CuHg3OsS5 (space group #1), Hg on the Cu site by ML-HSE06 (remark: further charges may be stable) => transition level ε(0/+) measured from the VBM 0.77 eV
Cs2Li2SiO4 (space group P-1) by ML-r2SCAN => formation energy -2.38 eV atom⁻¹
LaYMgO4 (space group #14) by ML-PBEsol+U => static dielectric constant κ 25.0
Pt2AgZn9 (space group #123) by ML-r2SCAN => free-carrier plasma frequency 7.52 eV